compound & space group & theory & valence-band hole effective mass [m_0] \\
\hline
ordered Hg0.5Cd0.5S & P-4m2, tetragonal & ML-DFT-r2SCAN & 0.77 \\
BiScCl6 & C2, monoclinic & ML-r2SCAN+rVV10 & 2.81 \\
C10H8PdN10 & P-31m, trigonal & ML-r2SCAN+rVV10 & 8.4 \\
Cs2SbAs2 & Fmmm, orthorhombic & ML-r2SCAN+rVV10 & 0.64 \\
C22H20Br2N4Ga6S2 & P-1, triclinic & ML-r2SCAN+rVV10 & 7.2 \\
Cs2KEuYTeCl7 & Fm-3m, cubic & ML-r2SCAN+rVV10 & 3.8 \\
Pb7SnTe8 & Fm-3m, cubic & ML-r2SCAN+rVV10 & 0.127 \\
Cs3NbF7 & Cm, monoclinic & ML-DFT-r2SCAN & 37 \\
RbYSeS & P-3, trigonal & ML-r2SCAN+rVV10 & 0.91 \\
glaserite-type Rb3NaRu2O8 & - & ML-DFT-r2SCAN & 18.7 \\
TlNbS3 & Pnma, orthorhombic & ML-r2SCAN+rVV10 & 0.86 \\
Li2Ta2HgBr10 & P-3m1 & ML-r2SCAN+rVV10 & 3.05 \\
SrPrON & P4/mmm & ML-DFT-r2SCAN & 0.44 \\
C22H18F4I2N2As2 & P-1, triclinic & ML-r2SCAN+rVV10 & 6.2 \\
C4H9ClO2S & P21/c, monoclinic & ML-r2SCAN+rVV10 & 10.0 \\
RbCu2NpCl6 & P1, triclinic & ML-r2SCAN+rVV10 & 24.4 \\